a Ni3Sb/GaN(000-1) Schottky contact was studied in ML-r2SCAN with HSE06 band edges (remark: this method failed a lab check), where its electron barrier height equals 1.6 eV.
CrNiS4 in No. 24 was studied in ML-r2SCAN+rVV10, where its formation energy equals -0.5 eV per atom.
the Mg3YK5GeP6 (110) surface in No. 107 (from the bulk band edges) was studied in ML-HSE, where its IP equals 2.9 eV.
a-Ge2Ta2O9 deposited on SiGe3 was studied in ML-r2SCAN with hybrid band edges (remark: a learned potential made the glass; this method failed a lab check), where its band offset CBM(Ge2Ta2O9) − CBM(SiGe3) equals 1.5 eV.
A single tin impurity atom in Fe in No. 223 was studied in ML-r²SCAN, where its impurity solution energy relative to its pure element equals 0.8 eV.
Within ML-r2SCAN+rVV10, amorphous Mo2Ge3Te5 (remark: a learned potential made the glass) is found to have an E-modulus of 36 GPa.
A neutral manganese vacancy defect in MnScB4 in No. 55 (μ_Mn at the Mn-rich limit) was studied in ML-r²SCAN, where its formation enthalpy equals 2.8 eV.
Within ML-r²SCAN, the Ca2Ga13 (010) surface in No. 2 is found to have an electron work function of 4.0 eV.
Within ML-r²SCAN, the Th2CsAs3 (02-21) surface in No. 164 is found to have an IP of 3.7 eV.
Within ML-r2SCAN with HSE06 band edges, Al on Zn's site in MgZn4S5 in P3m1 (in the growth that favours it most) (remark: further charges may be stable) is found to have a ΔHf (EF = E_VBM + Eg/2) of -0.4 eV.
Rh13Mn2Sc12K in No. 147 was studied in ML-r2SCAN, quasi-harmonic to first order, where its direction-averaged linear expansion coefficient αL(300 K) computed with the r2SCAN functional equals 10 ×10⁻⁶ K⁻¹.
amorphous Si31.9Ba4.8Al3.2O33.7N26.5 was studied in ML-r²SCAN (remark: a learned potential made the glass), where its total dielectric constant (electronic + ionic) equals 8.